# Machine-learning estimates for known or invented materials

ML-r2SCAN+rVV10 run on Fr5Br4F in Immm finished: estimated band gap = 4.23 eV
ML-r2SCAN+rVV10 run on a-SiZrOxNy (Si:Zr = 89:11, O:N = 33:67) (remark: a learned potential made the glass) finished: density = 3.20 g/cm³
ML-r2SCAN+rVV10 with HSE06 band edges run on Tl(0001)/LaInO3(010) stack finished: electron barrier = 1.70 eV
ML-r2SCAN+rVV10 with HSE06 band edges run on Os(0001)/Mg-ended KMgF3(001) stack finished: electron barrier = 5.12 eV
ML-r²SCAN run on Zr2Ni4Zn3 intermetallic in C2/m, (100) surface finished: work function = 4.30 eV
ML-r2SCAN+rVV10 run on zirconium tantalum silicide Zr5Ta5Si6 in Amm2 finished: bulk modulus = 180 GPa
ML-r²SCAN run on a-SiZnOxNy (Si:Zn = 92:8, O:N = 65:35) (remark: a learned potential made the glass) finished: static dielectric constant = 5.87
ML-r2SCAN+rVV10 run on K2GeO2 in I4/mmm finished: mean electron effective mass = 1.34 m_e
ML-r2SCAN+U run on Sc3Nb4Fe9O28 in R3m finished: mean electron effective mass = 6.7 m_e
ML-r²SCAN run on copper dialuminide in Fm-3m, (111) surface finished: adsorption energy of CO by r2SCAN = -0.78 eV
ML-r2SCAN+rVV10 with HSE06 band edges run on Cd(0001) on AlF3(01−12) (rhombohedral trifluoride structure) finished: electron barrier = 1.32 eV
ML-r²SCAN run on Al2RbCsAs2O7 in Imm2 finished: mean electron effective mass = 1.20 m_e